* Ba3SrDy2MnCo3 (I-4): ML-DFT-r2SCAN smallest principal value of unscreened ħω_p 1.3 eV
* Hf4As2Cl5O5 (P-1, #2): ML-r2SCAN+U hole DOS mass mdh 3.9 m_0
* RhPd3Ni10Zn6Y2 (P2/m, #10): ML-DFT-r2SCAN unscreened plasma energy of the conduction electrons 3.4 eV
* Zn2Ag3Ba2 (Cmcm, #63): ML-DFT-r2SCAN average volume per atom 26 Å³/atom
* Tc2B11H14C5O7 (R3m, #160): ML-r2SCAN+rVV10 shifted to the HSE06 gap Abbe value 13
* C16H16Cl2N4 (P-1): ML-r2SCAN+rVV10 shifted to the HSE06 gap predicted optical absorption onset relative to Eg 0.07 eV
* Si5ZrAg4 (P4/mmm, #123): ML-DFT-r2SCAN imaginary part of the dielectric constant due to interband transitions at 1 eV 36
* WV4In (P4/mmm): ML-DFT-r2SCAN average interband ε₂ between 800 and 2500 nm 38
* BaCs2F4 (I4/mmm, #139): ML-DFT-HSE06 predicted direct gap Eg^dir 7.3 eV
* Rh14Pt3Pd3Zr23 (P-4m2, #115): ML-DFT-r2SCAN imaginary part of the dielectric constant due to interband transitions at 1 eV 38
* Sn3EuI8 (R-3m, #166): ML-r2SCAN+rVV10 E(next same-spin CB) − E(lowest CB) 0.3 eV
* PaRb3F8 (P-1, #2): ML-DFT-r2SCAN predicted direct gap Eg,dir with spin-orbit coupling included 4.5 eV